Estimates for ideal, clean interfaces

orthorhombic SrCO₃(001) deposited on orthorhombic Ag₂SO₄(001) was studied in ML-r2SCAN+rVV10, where its work of separation equals 0.81 J m-2.
Within ML-r2SCAN+rVV10, cubic BN(110) deposited on orthorhombic antiperovskite Sr₃SiO(100) is found to have a work of separation of 1.08 J m-2.
Fm-3m Tl2PtCl6(111) on Cccm SrGa2Te4(010) was studied in ML-r2SCAN+rVV10, where its work of separation equals 0.49 J m-2.
orthorhombic CaTi₂O₄(001) deposited on hexagonal BN(0001) was studied in ML-r2SCAN+rVV10 (remark: this method failed a lab check: work of separation), where its work of separation equals 0.75 J m-2.
Within ML-r2SCAN+rVV10, orthorhombic Ti₃B₄(001) deposited on rhombohedral BaSiF₆(112̄0) (remark: this method failed a lab check: work of separation) is found to have a work of separation of 0.62 J m-2.
Within ML-r2SCAN+rVV10, CrB-type NiB(010) deposited on rhombohedral LaCuO₂(011̄2) (remark: this method failed a lab check: work of separation) is found to have a work of separation of 1.19 J m-2.
Within ML-r2SCAN+rVV10, P-62m TaN(10-11) on Im-3m Nb(100) is found to have a work of separation of 3.74 J m-2.
I41md TaP(101) on I41/amd TiO2(101) was studied in ML-r2SCAN+rVV10 (remark: this method failed a lab check: work of separation), where its work of separation equals 0.96 J m-2.
tetragonal Ba₂HfS₄(001) deposited on orthorhombic K₂PtS₂(001) was studied in ML-r2SCAN+rVV10, where its work of separation equals 0.43 J m-2.
I41md NbAs(001) on R-3m PdCoO2(0001) was studied in ML-r2SCAN+rVV10, where its work of separation equals 5.69 J m-2.
tetragonal CoPt(101) deposited on rutile IrO₂(101) was studied in ML-r2SCAN+rVV10, where its work of separation equals 3.11 J m-2.
P63/mmc Lu(10-11) on Fm-3m Be2C(111) was studied in ML-r2SCAN+rVV10 (remark: this method failed a lab check: work of separation), where its work of separation equals 1.47 J m-2.
orthorhombic Y₃Ge₄(001) deposited on orthorhombic BaCu₂Se₂(100) was studied in ML-r2SCAN+rVV10 (remark: this method failed a lab check: work of separation), where its work of separation equals 2.29 J m-2.
P63/mmc K3Bi(0001) on P63/mmc InSe(0001) was studied in ML-r2SCAN+rVV10, where its work of separation equals 0.33 J m-2.
Within ML-r2SCAN+rVV10, cubic TiIr₃(111) deposited on orthorhombic PtGe₂(110) is found to have a work of separation of 3.01 J m-2.
Im-3m W(100) on F-43m Li2AgSb(100) was studied in ML-r2SCAN+rVV10 (remark: this method failed a lab check: work of separation), where its work of separation equals 2.38 J m-2.
Within ML-r2SCAN+rVV10, monoclinic Hf₂Te(100) deposited on tetragonal Mo₅Si₃(100) is found to have a work of separation of 2.77 J m-2.
Within ML-r2SCAN+rVV10, tetragonal MnPd(110) deposited on zircon-type HfSiO₄(101) (remark: this method failed a lab check: work of separation) is found to have a work of separation of 1.29 J m-2.
Within ML-r2SCAN+rVV10, cubic BeS(110) deposited on cubic Si(110) is found to have a work of separation of 0.93 J m-2.
Within ML-r2SCAN+rVV10, cubic CoSi₂(111) deposited on C40 NbGe₂(0001) is found to have a work of separation of 2.78 J m-2.
Within ML-r2SCAN+rVV10, γ′-Cu₃Al(100) deposited on cubic AuZn(100) is found to have a work of separation of 2.66 J m-2.
CuZn(110) on a Ti-terminated CaTiO₃(010) substrate was studied in ML-r2SCAN+rVV10 (remark: this method failed a lab check: a work of adhesion's change between two substrates), where its work of separation equals 0.91 J m-2.
Fm-3m Cu(111) on R-3m HgIn(11-20) was studied in ML-r2SCAN+rVV10, where its work of separation equals 1.95 J m-2.
Within ML-r2SCAN+rVV10, orthorhombic Pd₃B(001) deposited on tetragonal Pd₄S(100) is found to have a work of separation of 3.19 J m-2.